These calculated values have been blurred a little, so none is exact.

Within the approximate DFT (r2SCAN) approximation, the lowest energy found relative to the nearest pair (charge +2, 5.87 Å apart) for the complex formed by S substituting for As and S substituting for As in CuAu-type InGaAs2 (alloy with ordered site occupancy) takes the value about -0.1 eV.
The approximate DFT (r2SCAN) data give the lowest energy found relative to the nearest pair (charge -2, 4.26 Å apart) for the complex formed by a Sn vacancy defect and an O vacancy defect in rutile tin dioxide (remark: v_O–v_Sn can rearrange into a lower defect) as 2.1 eV.
If you need the lowest energy found relative to the nearest pair (charge +2, 4.33 Å apart) for the complex formed by F substituting for O and F substituting for O in bixbyite indium oxide, approximate DFT (r2SCAN) gives about -0.07 eV.
Based on approximate DFT (r2SCAN), the lowest energy found relative to the nearest pair (charge 0, 3.61 Å apart) for the complex formed by O substituting for C and Be substituting for Si in 4H-silicon carbide is estimated at about 2.13 eV.
[approximate DFT (r2SCAN)] The lowest energy found relative to the nearest pair (charge -2, 2.95 Å apart) for the complex formed by B at a substitutional site and Al at a substitutional site in diamond (carbon) is -2.7 eV.
In approximate DFT (r2SCAN), the lowest energy found relative to the nearest pair (charge -3, 4.49 Å apart) associated with the complex formed by N substituting for O and Mg substituting for Hf in monoclinic hafnium oxide (P21/c) is -0.4 eV.
For a system consisting of the complex formed by an O vacancy defect and an In vacancy defect in cubic indium oxide, the approximate DFT (r2SCAN) lowest energy found relative to the nearest pair (charge -1, 3.83 Å apart) is 1.5 eV.
The value we adopt for the approximate DFT (r2SCAN) lowest energy found relative to the nearest pair (charge -4, 4.92 Å apart) of the complex formed by Mg substituting for Hf and C substituting for O in monoclinic hafnium oxide is about -0.77 eV.
